Surrogate-model predictions

zinc-blende GaAs [F-43m], Al-on-Ga substitution paired with interstitial Cl at nearest-neighbour distance by ML-HSE06 => binding energy (positive if they attract) (between neutral defects) 0.28 eV
rutile SnO2, complex of a single Sb atom replacing Sn and N at an interstitial site at nearest-neighbour separation by estimated HSE06 => charge-conserving binding energy for Sb_Sn(+1) + N_i(-1) → Sb_Sn–N_i(0) 0.65 eV
β-Ga2O3 [C2/m], substitutional Na on the Ga sublattice beside a Fe atom occupying a Ga site by ML-HSE06 => neutral complex dissociation energy 0.47 eV
diamond cubic Si, Pd_Si-Mn_i pair by ML-predicted HSE06 (remark: shallow levels aren't counted) => energy of the +1/0 transition above the valence band top 0.69 eV
Al2O3, As interstitial [+1], corundum by ML-predicted r2SCAN => migration barrier 2.02 eV
hexagonal GaN, Nb_Ga substitutional defect with the Ni interstitial as its nearest neighbour by ML-predicted HSE06 => equilibrium binding energy at mid-gap -0.03 eV
Y2O3, Ni atom at an interstitial site [+1], bixbyite by ML-HSE06 => diffusion barrier 0.86 eV
4H-SiC, F_i-N_i pair by surrogate HSE06 (remark: shallow levels aren't counted) => energy of the 0/-1 transition below the conduction band bottom 1.13 eV
zinc-blende ZnSe, nearest-neighbour pair of one Ga atom in place of a host Zn atom and Be at an interstitial site by estimated HSE06 => pair binding energy at total charge +1 0.74 eV
hafnon (HfSiO4), Ga on the Si sublattice immediately neighbouring a single Sn atom replacing Si by ML-predicted HSE06 => binding energy (positive if they attract) (Ga_Si(0) + Sn_Si(0) → Ga_Si–Sn_Si(0)) 0.08 eV
tetragonal ZrO2, interstitial Pt atoms in the +2 charge state by estimated HSE06 => migration barrier 2.31 eV
garnet Y3Al5O12, diffusing Zr interstitials with charge +2 by surrogate r2SCAN => activation energy for migration 1.43 eV